# Neural-network predictions for real and hypothetical materials (not calculations)

Compound & Space group & Theory & Remark & Result \\
\hline
Al$_{3}$YLa$_{12}$ (102) surface & P4/mmm & ML-RPBE & - & adsorption energy of H by RPBE -0.76 eV \\
Ta (111) contact to ML SnS & - & ML-r²SCAN+rVV10 & - & unrelaxed work of separation 5.29 J/m² \\
HfSiO$_{4}$ (101) (I4$_{1}$/amd) with a LaS (100) (Fm$\bar{3}$m) overlayer, coincidence cell 3 & - & ML-r²SCAN+rVV10 & this method failed a lab check & work of separation 1.26 J/m² \\
CaZrO$_{3}$ (100) (Pnma) covered by Ti$_{2}$GaN (0001) (P6$_{3}$/mmc) & - & ML-r²SCAN+rVV10 with HSE06 band edges & this method failed a lab check & electron barrier 0.68 eV \\
PdMgSb (100) surface & F$\bar{4}$3m & ML-PBEsol & - & work function 4.32 eV \\
In$_{0.1875}$Al$_{0.125}$Ga$_{0.6875}$As/Al$_{0.1875}$Ga$_{0.8125}$As$_{0.75}$P$_{0.25}$ heterojunction on GaAs(001) & - & ML-HSE06 with spin–orbit coupling & this method failed a lab check & electron barrier from the first layer into the second 0.32 eV \\
SrAlO$_{4}$B & Ccc2 & ML-r²SCAN and HSE06 & - & electronic permittivity 2.49 \\
Ti$_{4}$KCsO$_{9}$ & C2/m & ML-HSE06 & - & electronic permittivity 3.80 \\
Li2Ca2USe5 & C2/m & ML-r²SCAN+rVV10 & - & hole mass 3.11 m_e \\
LaPb$_{3}$–SiGe (110) interface & - & ML-r²SCAN with HSE06 band edges & this method failed a lab check & electron barrier 0.73 eV \\
NaTaO$_{3}$ (001) (orthorhombic perovskite type)–Co (0001) interface & - & ML-r²SCAN+rVV10 with HSE06 band edges & - & electron barrier 0.28 eV \\
LiCe2HO3 & Immm & ML-r²SCAN & - & formation energy -2.72 eV per atom \\
InSrBr2Cl & P2_1/m & ML-r²SCAN+rVV10 & - & estimated band gap 3.37 eV \\
Ba2Al2GaPd & C2/m & ML-r²SCAN & - & shear modulus 17.7 GPa \\
Fm-3m Ar(100) on I4/mmm Ca4Bi2O(001) & - & ML-r²SCAN+rVV10 & this method failed a lab check & work of separation 0.12 J/m² \\
largely disordered Ca3Ni on amorphous HfSiO4 & - & ML-r²SCAN & a learned potential made the glass; this method failed a lab check & effective work function 3.62 eV \\
amorphous Si87Ta7Sc6 oxynitride with 33% N & - & an ML model of a learned potential & - & density 3.06 g/cm³ \\
Ni$_{6}$TaTi & P$\bar{6}$m2 & ML-r²SCAN & - & bulk modulus 232 GPa \\
Ba3(BO3)2 & R-3c & ML-r²SCAN0 & - & static dielectric constant 10.5 \\
Pd3SnO8 & C2/m & ML-r²SCAN & - & estimated band gap 1.13 eV \\
Pd$_{3}$B–GaN (000$\bar{1}$) interface & - & ML-r²SCAN with HSE06 band edges & this method failed a lab check & electron barrier 0.77 eV \\
Bi$_{8}$Ta$_{3}$Rh & P2/m & ML-PBEsol & - & resistivity at 300 K 66 μΩ cm \\
Li$_{3}$N (110) surface & Pm$\bar{3}$m & an ML model of the study of adsorption in HSE06 (starting from r²SCAN's structures) & - & adsorption energy of CO by HSE06 -1.53 eV \\
HfSi$_{2}$O$_{6}$ & C2 & ML-r²SCAN & without LO-TO splitting & highest zone-center phonon frequency 1114 cm⁻¹ \\